## rhombohedral Zn3FeAlO6 (R-3c)
ML-r2SCAN+U results
largest magnetic moment from the spin density integrated over an atomic sphere: 3.97 Bohr magnetons

## monoclinic Ra2MoF8 (C2/m)
ML-r2SCAN+U+rVV10 results
largest magnetic moment from the spin density integrated over an atomic sphere: 1.16 Bohr magnetons

## tetragonal Ga2FeC5N5 (P4_2/mmc)
ML-r2SCAN+rVV10 results
largest magnetic moment from the spin density integrated over an atomic sphere: 1.09 Bohr magnetons

## SrAl2ScCo (P4/mmm)
ML-r²SCAN results
largest magnetic moment from the spin density integrated over an atomic sphere: 0.53 Bohr magnetons

## cubic CoCuZnGe (F-43m)
ML-r²SCAN results
largest magnetic moment from the spin density integrated over an atomic sphere: 1.14 Bohr magnetons

## orthorhombic Mg2Pb2ScCo3O8 (P222_1)
ML-r2SCAN+U results
largest magnetic moment from the spin density integrated over an atomic sphere: 2.38 Bohr magnetons

## monoclinic Zn2CoTeO6 (C2/c)
ML-r2SCAN+U results
largest magnetic moment from the spin density integrated over an atomic sphere: 2.61 Bohr magnetons

## Mg4FeRuO6 (P2/m)
ML-r2SCAN+U results
largest magnetic moment from the spin density integrated over an atomic sphere: 3.59 Bohr magnetons

## TiPt7Cu4 (C2/m)
ML-r²SCAN results
largest magnetic moment from the spin density integrated over an atomic sphere: 0.33 Bohr magnetons

## triclinic CrU3O9 (P1)
ML-r2SCAN+U results
largest magnetic moment from the spin density integrated over an atomic sphere: 2.58 Bohr magnetons

## monoclinic Ag2Co2IrO6 (C2/m)
ML-r2SCAN+U results
largest magnetic moment from the spin density integrated over an atomic sphere: 1.85 Bohr magnetons

## trigonal PbCuO2 (P-3m1)
ML-r2SCAN+U results
largest magnetic moment from the spin density integrated over an atomic sphere: 0.63 Bohr magnetons

## Ba6MnO8 (Pm)
ML-r2SCAN+U results
largest magnetic moment from the spin density integrated over an atomic sphere: 2.58 Bohr magnetons

## tetragonal Ba2LaMo2O7 (I4/mmm)
ML-r2SCAN+U results
largest magnetic moment from the spin density integrated over an atomic sphere: 1.34 Bohr magnetons

## CrCuTe2S2 (P2/m)
ML-r2SCAN+rVV10 results
largest magnetic moment from the spin density integrated over an atomic sphere: 2.80 Bohr magnetons

## monoclinic Ra4Co4MoO14 (Cc)
ML-r2SCAN+U results
largest magnetic moment from the spin density integrated over an atomic sphere: 2.06 Bohr magnetons

## Sr7V6Zn6MoPt2 (Amm2)
ML-r²SCAN results
largest magnetic moment from the spin density integrated over an atomic sphere: 1.75 Bohr magnetons

## monoclinic MnRh2Ir3Sn6 (P2/m)
ML-r²SCAN results
largest magnetic moment from the spin density integrated over an atomic sphere: 3.78 Bohr magnetons

## monoclinic VCu2O4 (C2/c)
ML-r²SCAN results
largest magnetic moment from the spin density integrated over an atomic sphere: 0.61 Bohr magnetons

## monoclinic Fe2Ni3Zn5 (C2/m)
ML-r²SCAN results
largest magnetic moment from the spin density integrated over an atomic sphere: 2.85 Bohr magnetons

## hexagonal Sb2Ni3Sn2 (P6/mmm)
ML-r²SCAN results
largest magnetic moment from the spin density integrated over an atomic sphere: 0.30 Bohr magnetons

## monoclinic Ca2MnGa2Ge3O12(OH) (P2_1/m)
ML-r2SCAN+U results
largest magnetic moment from the spin density integrated over an atomic sphere: 3.38 Bohr magnetons

## monoclinic Mg2Ti3Ni5B20 (C2/m)
ML-r²SCAN results
largest magnetic moment from the spin density integrated over an atomic sphere: 0.49 Bohr magnetons

## tetragonal Ti6CuRh (P4/mmm)
ML-r²SCAN results
largest magnetic moment from the spin density integrated over an atomic sphere: 0.67 Bohr magnetons